All results below come from a machine-learned surrogate that estimates what the named method would give; none is a calculation or measurement. Some random noise has been added.

What does ML-r2SCAN give for the segregation energy of a substitutional N atom at the boundary between SiGe(001) and a film of Eu (bcc) (remark: an idealized interface)? -4.91 eV.
With the ML-r2SCAN functional, the interface segregation energy (referenced to the dopant inside the semiconductor, negative if the best interface site attracts it) for the Al-on-Si substitution at the boundary between Si(001) and a film of LaSn3 (remark: an idealized interface) works out to -1.4 eV.
In this work, the segregation energy per dopant atom for the In-on-Si substitution at the interface of Pd on SiGe(110) (remark: an idealized interface) at the ML-r2SCAN level is about -1.2 eV.
Applied to the Ca/Si(001) heterointerface hosting the Zn-on-Si substitution (remark: an idealized interface), ML-r2SCAN gives the segregation energy (final minus initial energy as the dopant leaves the semiconductor interior for the best interface site) as about -2.5 eV.
With exchange and correlation described by ML-r2SCAN, the segregation energy for a single C atom replacing Si sitting between the ZrGe film and the SiGe(110) surface (remark: an idealized interface) is about -0.8 eV.
[ML-r2SCAN] The segregation energy (minimum dopant energy over interface sites minus its energy within the semiconductor) for the Mo (bcc)/Si(001) heterointerface hosting the Se-on-Si substitution (remark: an idealized interface) is -1.3 eV.
The minimum segregation energy (interface minus semiconductor interior, at the most favourable site) for Bi substituting for Si at the interface that SiGe(001) forms with OsO2 (remark: an idealized interface), according to ML-r2SCAN, is -1.36 eV.
System: the Ag_i defect located at the Ge(110)/TiSi2 boundary (remark: an idealized interface); functional: ML-r2SCAN; segregation energy (best interface site versus semiconductor bulk, negative values favour pile-up): -2.2 eV.
Checked the ML-r2SCAN bulk-to-interface transfer energy (dopant energy at the best interface site minus that in the semiconductor) for amorphous CaO on Si(001) with interstitial Na at the interface (remark: an idealized interface; a learned potential made the glass) and got about -2.20 eV.
The entry for Ru at an interstitial site placed at the Nb3Rh (relaxed from COD 1538197)-on-Si(001) interface (remark: an idealized interface) records the ML-r2SCAN segregation energy (final minus initial energy as the dopant leaves the semiconductor interior for the best interface site) as -2.2 eV.
The table lists the ML-r2SCAN interfacial dopant segregation energy for Al occupying one Si site at the interface that SiGe(110) forms with Yb (fcc) (remark: an idealized interface) as -1.1 eV.
What does ML-r2SCAN give for the segregation energy (minimum dopant energy over interface sites minus its energy within the semiconductor) of Al substituting for Si where La meets SiGe(110) (remark: an idealized interface)? -0.52 eV.
For S occupying one Ge site at the buried interface of Sc5Si3-covered Ge(001) (remark: an idealized interface), we find the ML-r2SCAN interfacial segregation energy to be -4.3 eV.
